crystal, space group, functional, plasma frequency [eV]
ZnLa2Pt2, P4/mbm, ML-r2SCAN, 3.80
Nb2P, Pmma, ML-r2SCAN, 3.29